According to ML-DFT-r2SCAN, Tb$_{2}$Co$_{5}$Al$_{2}$ intermetallic (space group P6$_{3}$/mmc) has a ΔE$_{f}$ of -0.27 eV per atom. At the ML-DFT-HSE06 level, the zinc gallium tin nitride Zn$_{3}$Ga$_{7}$Sn$_{3}$N$_{13}$ (space group P6$_{3}$) shows a predicted VBM–CBM gap of 1.89 eV. According to ML-DFT-r2SCAN, the (0 1 0) surface of LaPtSnCu intermetallic (space group Cmcm) has a surface energy γ of 1.06 J m⁻². According to ML-DFT-HSE06, the (111) surface of Sr2SiO4 (space group Fddd) (from the bulk band edges) has an ionization energy of 4.35 eV.